Crystal	Method	Remark	Work of separation (WoS) [J m⁻²]
Bi<sub>4</sub>Se<sub>3</sub>(0001) on HfB<sub>12</sub>(100)	ML-r2SCAN+rVV10	this method failed a lab check	1.12
VIr<sub>3</sub>(100) on LaSF(001)	ML-r2SCAN+rVV10	this method failed a lab check	2.63
PdSe(100) on Cu<sub>2</sub>HgGeS<sub>4</sub>(001)	ML-r2SCAN+rVV10	this method failed a lab check	0.67
Hf<sub>5</sub>Te<sub>4</sub>(110) on Sb(0001)	ML-r2SCAN+rVV10	this method failed a lab check	0.58
KF(100) on Nb<sub>5</sub>Si<sub>3</sub>(100)	ML-r2SCAN+rVV10	this method failed a lab check	0.93
LiRhO<sub>2</sub>(0001) on InN(10-10)	ML-r2SCAN+rVV10	this method failed a lab check	1.29
F-43m VFeSb(100) on Fm-3m CdF2(110)	ML-r2SCAN+rVV10	this method failed a lab check	1.61
PbSe(111) on Bi<sub>2</sub>O<sub>2</sub>Se(103)	ML-r2SCAN+rVV10	this method failed a lab check	0.49